Estimates for ideal, clean interfaces

| crystal | method | remark | W_sep [J/m2] |
|---|---|---|---|
| rhombohedral Al₂O₃(011̄2) on a tetragonal CdAs₂(100) substrate | ML-estimated r²SCAN+rVV10 | - | 0.67 |
| hexagonal Hf(101̄1) on a cubic CdF₂(111) substrate | ML-estimated r²SCAN+rVV10 | this method failed a lab check: work of separation | 2.95 |
| body-centered cubic V(100) on a cubic Laves phase NdMg₂(111) substrate | ML-estimated r²SCAN+rVV10 | - | 2.77 |
| cubic TbHg(110) on an orthorhombic Ta₅B₆(010) substrate | ML-estimated r²SCAN+rVV10 | - | 3.23 |
| cubic Nb₃Ge(100) on a rhombohedral Sb₂Te₃(0001) substrate | ML-estimated r²SCAN+rVV10 | this method failed a lab check: work of separation | 2.26 |
| MoSi2-type OsAl₂(110) on a rhombohedral BaNiF₆(112̄0) substrate | ML-estimated r²SCAN+rVV10 | - | 2.03 |
| tetragonal YSi₂(103) on a MgCu2-type YPt₂(100) substrate | ML-estimated r²SCAN+rVV10 | - | 2.94 |
| cubic KZnF₃(100) on a cubic CsAu(100) substrate | ML-estimated r²SCAN+rVV10 | - | 0.82 |